At the ML-r²SCAN+rVV10 level, glassy Y0.63Sr0.28Ga0.09Ox (remark: a learned potential made the glass) shows a formation energy of -3.46 eV/atom.

According to ML-r²SCAN+rVV10, amorphous B69H14Al9O8 at 2.711 g/cm³ (remark: a learned potential made the glass) has a formation energy of -0.11 eV/atom.

According to ML-r²SCAN+rVV10, glassy Ta0.71Ga0.29Ox (remark: a learned potential made the glass) has a formation energy of -2.78 eV/atom.

At the ML-r²SCAN+rVV10 level, glassy Ti–Ag–Al–S (56 at.% Ti, 32 at.% Ag, 4 at.% Al and 8 at.% S) (remark: a learned potential made the glass) shows a formation energy of -0.12 eV/atom.

At the ML-r²SCAN+rVV10 level, glassy Mg0.55Ti0.45Ox (remark: a learned potential made the glass) shows a formation energy of -3.16 eV/atom.

At the ML-r²SCAN+rVV10 level, glassy WSnOx (W:Sn = 89:11) (remark: a learned potential made the glass) shows a formation energy of -2.18 eV/atom.

According to ML-r²SCAN+rVV10, glassy Ga-O-N (N/(N+O) = 0.61) (remark: a learned potential made the glass) has a formation energy of -1.09 eV/atom.

At the ML-r²SCAN+rVV10 level, glassy As–Sb–Te–Se (40 at.% As, 29 at.% Sb, 16 at.% Te and 15 at.% Se) (remark: a learned potential made the glass) shows a formation energy of 0.05 eV/atom.

According to ML-r²SCAN+rVV10, glassy Hf–In–Te (22 at.% Hf, 15 at.% In and 63 at.% Te) (remark: a learned potential made the glass) has a formation energy of -0.55 eV/atom.

According to ML-r²SCAN+rVV10, melt-quenched amorphous Y–C (67 at.% Y and 33 at.% C, 2.259 g/cm3) (remark: a learned potential made the glass) has a formation energy of -0.06 eV/atom.

According to ML-r²SCAN+rVV10, glassy Ge0.69Nb0.23Ti0.08Ox (remark: a learned potential made the glass) has a formation energy of -2.11 eV/atom.

According to ML-r²SCAN+rVV10, amorphous W54Ge28Zn18 oxide (remark: a learned potential made the glass) has a formation energy of -2.04 eV/atom.